A fitted model's guesses for possibly hypothetical materials (not simulated directly).

We ran ML-r²SCAN on Nd(Se2O7)(HSeO4) in Cmcm and found that its volume is 14.6 Å3/atom.
We ran ML-r²SCAN on FeIr3Te8 in P-3m1, no. 164 and found that its volume is 24.7 Å3/atom.
When Na2MgGeO4 in P1, no. 1 is calculated with ML-r2SCAN+rVV10, the volume is 13.2 Å3/atom.
We ran ML-r²SCAN on Sc28FeCu7Ir9 in P4/mmm, no. 123 and found that its volume is 19.1 Å3/atom.